Neural-network predictions for materials that may not exist (not first-principles results).

ML-r²SCAN run on orthorhombic Ir₃GeO (space group Cmcm, no. 63), single Ge ↔ Ir site swap, charge: 0 finished: energy cost of swapping two nearby atoms = 2.08 eV
ML-r²SCAN run on monoclinic Mg₂Si₂As₃P (space group C2, no. 5), single Mg ↔ Si site swap, charge: 0 finished: energy cost of swapping two nearby atoms = 1.73 eV
ML-r²SCAN run on tetragonal Cu₂SrP₂ (space group I4/mmm, no. 139), single Cu ↔ Sr site swap, charge: 0 finished: energy cost of swapping two nearby atoms = 3.88 eV
ML-r²SCAN run on rhombohedral CuSiAsS (space group R3m, no. 160), single As ↔ Cu site swap, charge: 0 finished: energy cost of swapping two nearby atoms = 2.60 eV
ML-r²SCAN run on tetragonal La₅CTe₄ (space group I4, no. 79), single La ↔ C site swap, charge: 0 finished: energy cost of swapping two nearby atoms = 4.74 eV
ML-r²SCAN run on triclinic V₃Al₆C₆N (space group P1̄, no. 2), single V ↔ C site swap, charge: 0 finished: energy cost of swapping two nearby atoms = 4.18 eV
ML-r²SCAN run on hexagonal SnSrTeO₆ (space group P6̄c2, no. 188), single Sn ↔ Te site swap, charge: 0 finished: energy cost of swapping two nearby atoms = 1.72 eV
ML-r²SCAN run on monoclinic Cd₃P₂O₈ (space group P2₁/c, no. 14), single P ↔ Cd site swap, charge: 0 finished: energy cost of swapping two nearby atoms = 4.96 eV
ML-r²SCAN run on orthorhombic Mg₃V₂P₁₅Rh₁₈ (space group Immm, no. 71), single Rh ↔ Mg site swap, charge: 0 finished: energy cost of swapping two nearby atoms = 1.91 eV
ML-r²SCAN run on AlAs (space group R-3m), As and Al on each other's sites, charge: 0 finished: energy cost of swapping two nearby atoms = 2.80 eV
ML-r²SCAN run on IrSi2 (space group P4/mmm), Ir and Si on each other's sites, charge: 0 finished: energy cost of swapping two nearby atoms = 2.37 eV
ML-r²SCAN run on hexagonal Ta₄Zr₉O₃ (space group P6₃/mmc, no. 194), single Ta ↔ Zr site swap, charge: 0 finished: energy cost of swapping two nearby atoms = 0.89 eV
ML-r²SCAN run on Al5ScN6 (space group C2/m), Sc and Al on each other's sites, charge: 0 finished: energy cost of swapping two nearby atoms = -0.03 eV
ML-r²SCAN run on orthorhombic TiSrO₃ (space group Pnma, no. 62), single Sr ↔ Ti site swap, charge: 0 finished: energy cost of swapping two nearby atoms = 5.72 eV
ML-r²SCAN run on cubic YRbCs₂F₆ (space group Fm3̄m, no. 225), single F ↔ Cs site swap, charge: 0 finished: energy cost of swapping two nearby atoms = 3.70 eV
ML-r2SCAN+rVV10 run on monoclinic BiSb₃Se₆ (space group P2₁/m, no. 11), single Bi ↔ Sb site swap, charge: 0 finished: energy cost of swapping two nearby atoms = -0.03 eV
ML-r²SCAN run on monoclinic Co₅NaS₈ (space group C2/m, no. 12), single Na ↔ Co site swap, charge: 0 finished: energy cost of swapping two nearby atoms = 2.65 eV
ML-r²SCAN run on orthorhombic Ca₂Sr₅Ba (space group Pbam, no. 55), single Ba ↔ Ca site swap, charge: 0 finished: energy cost of swapping two nearby atoms = -0.12 eV
ML-r²SCAN run on orthorhombic RhYGe₂ (space group Cmcm, no. 63), single Rh ↔ Ge site swap, charge: 0 finished: energy cost of swapping two nearby atoms = 0.82 eV
ML-r²SCAN run on hexagonal Nb₅GePd₃ (space group P6₃/mcm, no. 193), single Ge ↔ Pd site swap, charge: 0 finished: energy cost of swapping two nearby atoms = 0.52 eV
ML-r²SCAN run on ZrNbAl2 (space group P4/mmm), Nb and Al on each other's sites, charge: 0 finished: energy cost of swapping two nearby atoms = 1.33 eV
ML-r²SCAN run on tetragonal MgSr₂O₂Cl₂ (space group I4/mmm, no. 139), single Cl ↔ Sr site swap, charge: 0 finished: energy cost of swapping two nearby atoms = 5.93 eV
ML-r²SCAN run on tetragonal ZnMgCa₂ (space group P4/mmm, no. 123), single Zn ↔ Ca site swap, charge: 0 finished: energy cost of swapping two nearby atoms = 1.52 eV
ML-r²SCAN run on orthorhombic GaSi₂As (space group Pmn2₁, no. 31), single Si ↔ Ga site swap, charge: 0 finished: energy cost of swapping two nearby atoms = 0.59 eV